Estimated by a model fitted to DFT

Compound & Method & Remark & Result \\
\hline
W2C(010) [Pbcn] on Zr9S2(101) [I4_1/amd] & estimated r2SCAN+rVV10 & - & work of separation (WoS) 4.83 J/m^2 \\
HfN(100) [Fm-3m] on Zr3AlN(001) [Cmcm] & estimated r2SCAN+rVV10 & - & work of separation (WoS) 2.64 J/m^2 \\
Y(0001)/layered boron nitride-structured BN(0001) & estimated r2SCAN+rVV10 & this method failed its lab check & interfacial cleavage energy 0.37 J/m^2 \\
P-421c Pd4Se(001) on P42/nmc HfO2(100) & estimated r2SCAN+rVV10 & this method failed a lab check: work of separation & work of separation (WoS) 1.51 J/m^2 \\
Nb3B2(111) [P4/mbm] on Pt2Ge(10-10) [P-62m] & estimated r2SCAN+rVV10 & - & work of separation (WoS) 4.35 J/m^2 \\
Pd4S(100) [P-42_1c] on MgGeP2(100) [I-42d] & estimated r2SCAN+rVV10 & this method failed a lab check: work of separation & work of separation (WoS) 2.7 J/m^2 \\
Dy(10-10) [P6_3/mmc] on SrZrN2(10-14) [R-3m] & estimated r2SCAN+rVV10 & this method failed a lab check: work of separation & work of separation (WoS) 1.58 J/m^2 \\
Ti2AlC(0001) [P6_3/mmc] on Ti6O(10-10) [P-31c] & estimated r2SCAN+rVV10 & - & work of separation (WoS) 3.72 J/m^2 \\
Cu(111) [Fm-3m] on Ti3AlC(111) [Pm-3m] & estimated r2SCAN+rVV10 & - & work of separation (WoS) 3.73 J/m^2 \\
P4/nmm LaOF(101) on R-3m Ba2NF(0001) & estimated r2SCAN+rVV10 & - & work of separation (WoS) 0.88 J/m^2 \\
ZrRu(100) [Pm-3m] on GaO2H(100) [Pnma] & estimated r2SCAN+rVV10 & this method failed a lab check: work of separation & work of separation (WoS) 2.68 J/m^2 \\
HfIr3(110) [Pm-3m] on BaPd(010) [Cmcm] & estimated r2SCAN+rVV10 & - & work of separation (WoS) 2.23 J/m^2 \\